{"formula": "molybdenum nitride (Mo3N2)", "sg": "Fddd, No. 70", "xc": "ML-r2SCAN+rVV10", "formation energy per atom [eV per atom]": -0.43}
{"formula": "yttrium palladium indium oxide (Y8PdIn7O24)", "sg": "P-1, No. 2", "xc": "ML-DFT-r2SCAN", "formation energy per atom [eV per atom]": -2.76}
{"formula": "W15MoB16", "sg": "C2", "xc": "ML-DFT-r2SCAN", "formation energy per atom [eV per atom]": -0.33}
{"formula": "Li6GeMoS8", "sg": "P63mc, No. 186", "xc": "ML-DFT-r2SCAN", "formation energy per atom [eV per atom]": -1.09}
{"formula": "Cs3Rb3CdCoO8", "sg": "P213, No. 198", "xc": "ML-r2SCAN+U+rVV10", "formation energy per atom [eV per atom]": -1.21}
{"formula": "scandium tantalum carbide (Sc4TaC4)", "sg": "R-3m, No. 166", "xc": "ML-DFT-r2SCAN", "formation energy per atom [eV per atom]": -0.67}
{"formula": "Ca2B2Se2Te3", "sg": "P1", "xc": "ML-DFT-HSE06", "formation energy per atom [eV per atom]": -0.83}
{"formula": "Co6B2P", "sg": "Immm", "xc": "ML-DFT-r2SCAN", "formation energy per atom [eV per atom]": -0.18}